{"formula": "Nb₃Os deposited on aluminum phosphide (110)", "xc": "ML-r2SCAN with HSE06 band edges", "remark": "this method failed a lab check", "n-type Schottky barrier height [eV]": 0.53}
{"formula": "film of lanthanum fluorosulfide (001) (P4/nmm) on zinc sulfide (110) (F-43m)", "xc": "ML-r2SCAN+rVV10 with HSE06 band edges", "valence-band offset (film minus the substrate) [eV]": -0.71}